ML-QSGW predicts that Ag2InBS4 (R-3m) has an estimated band gap E_g of 1.9 eV.
ML-r²SCAN predicts that a (012)-oriented surface of BaGeNiSn4 (Fdd2) has a surface energy γ of 0.5 J m⁻².
ML-r²SCAN gives a stack with a mixed oxide of gadolinium (75%) and titanium (25%) between amorphous SiO2 and amorphous HfO2 (remark: a learned potential made the glass; this method failed a lab check; the HfO2 is largely crystalline) a threshold voltage shift ΔV_th of -0.32 V.
ML-r²SCAN with HSE06 band edges predicts that FeB4 on ZnO(0001) (remark: this method failed a lab check) has a barrier height Φ_Bn of -0.6 eV.
ML-r²SCAN predicts that Al7Ni (Fm-3m) has a ΔH_f of -0.1 eV/atom.
ML-HSE06+SOC gives the Ge/MgS1−xSex (x = 0.125) heterojunction, pseudomorphic on GaAs(001) (remark: this method failed a lab check) a CBM of MgS0.875Se0.125 relative to Ge of 0.5 eV.
ML-HSE06+SOC gives the ZnSe1−xTex (x = 0.3125)/In0.1875Al0.8125As0.5625Sb0.4375 heterojunction, pseudomorphic on AlAs(110) (remark: this method failed a lab check) a VBM of ZnSe0.6875Te0.3125 relative to In0.1875Al0.8125As0.5625Sb0.4375 of -0.8 eV.
ML-r²SCAN predicts that BeIn7NbO16RbSc (Pc) has an electron band mass of 0.4 m_e.
ML-r²SCAN+U gives NiAl2O3(O2) (C2/c) (remark: without LO-TO splitting) a highest Γ-point phonon frequency of 817 cm-1.
ML-r²SCAN+rVV10 predicts that two-layer CrNi2S3 (remark: this method failed a lab check) has a reversible work of separation per unit interface area of 0.39 J m⁻².
ML-r²SCAN gives AlAs3Mg2Na2O12 (C2) (remark: without LO-TO splitting) a highest Γ-point phonon frequency of 919 cm-1.
ML-r²SCAN with HSE06's shift predicts that amorphous InGeTeSe (atomic ratio In:Ge:Te:Se = 7:33:25:35) (remark: a learned potential made the glass; this method failed a lab check) has an estimated E_g (Tauc) of 0.8 eV.